crystal, space group, system, functional, remark, result
a-Si0.63Al0.37O1.81, -, -, ML-DFT (r2SCAN), a learned potential made the glass, estimated bandgap energy with band tails included 4.7 eV
Ac2YCr3Cl3O12, P-1, -, ML-r2SCAN and HSE06, -, ε∞ 3.5
TiGe2/CdZnTe2 (001) stack, -, -, ML-DFT (r2SCAN), -, interfacial energy σ 0.9 J/m²
LiNiInAs2O8, "Pc, monoclinic", -, ML-r2SCAN+U, -, estimated band gap 3.0 eV
Zn2W, "C2/c, monoclinic", (110) surface plane, ML-DFT (r2SCAN), -, electron work function 4.5 eV
film of Sn (100) on LaAlO3 (10−10), -, -, ML-r2SCAN+rVV10, this method failed a lab check, interfacial work of separation 0.7 J/m²
Mo2Co2Ca4S3O9, "P-4, tetragonal", -, ML-hybrid DFT (HSE06), -, estimated band gap 1.9 eV
Sr4As2O, "I4/mmm, tetragonal", Si-on-As substitution (Si(As)), ML-hybrid DFT (HSE06), further charges may be stable, charge-state transition level (0/1+) referenced to the VBM 0.3 eV
Ba2Ge, "Fm-3m, cubic", temperature: 300 K, ML-DFT (r2SCAN), -, isotope-pure lattice thermal conductivity (LTC) 2.3 W/(m·K)
Ca6Hf2MgAg2O12, P-1, temperature: 300, ML-DFT (r2SCAN), -, direction-averaged phonon thermal conductivity of the isotopically pure crystal at 300 K from the Boltzmann transport equation with r2SCAN 2.7 W/(m·K)
Mg4BaGeSi2, "P4/mbm, tetragonal", -, ML-DFT (r2SCAN), -, bulk modulus B 54 GPa
"amorphous silicon titanium oxynitride (Ti/(Si+Ti) = 0.42, N/(N+O) = 0.11)", -, -, ML-DFT (r2SCAN), a learned potential made the glass, estimated bandgap energy with band tails included 2.4 eV
HfAg2GeO5, "P21/c, monoclinic", -, ML-r2SCAN+U, -, bulk modulus B 117 GPa
crystalline WZr on top of a-Al2O3, -, -, ML-DFT (r2SCAN), a learned potential made the glass; this method failed a lab check, effective work function of the metal on the dielectric 3.8 eV
NbBiCa2O6, "P1, triclinic", -, an ML model of an optimally tuned hybrid with spin-orbit coupling, -, estimated band gap 4.2 eV
NaSr3SbO6, R-3c, -, ML-DFT (r2SCAN), -, shear modulus of elasticity 58 GPa
a-Sb0.67S0.13As0.12Se0.08, -, -, ML-r2SCAN+rVV10, a learned potential made the glass, formation energy E_f 0.0 eV per atom
Y2PO4(NbO4), I-4m2, -, ML-DFT (r2SCAN), -, static relative permittivity 10
WPt3, "P21/m, monoclinic", (001) surface plane, an ML model of the study of adsorption in HSE06 (starting from r2SCAN's structures), -, E_ads(C) from HSE06 2.8 eV
PdCoO2 (0001) [R-3m] grown on YGe3 (010) [Cmcm], -, -, ML-r2SCAN+rVV10, this method failed a lab check, interfacial work of separation 5.2 J/m²
CuCsGe, "P213, cubic", (110) surface plane, ML-DFT (r2SCAN), -, electron work function 1.7 eV
MgDy2As2, "P4/mbm, tetragonal", (110) surface plane, ML-DFT (r2SCAN), -, surface energy γ 1.1 J/m²
Be3ZnTe4, "P-43m, cubic", O-on-Te substitution (O(Te)), ML-r2SCAN with HSE06 band edges, further charges may be stable, charge-state transition level (1−/0) referenced to the VBM 1.9 eV
a-Al0.55Mg0.28Si0.17O1.45, -, -, ML-DFT (r2SCAN), a learned potential made the glass, estimated bandgap energy with band tails included 4.0 eV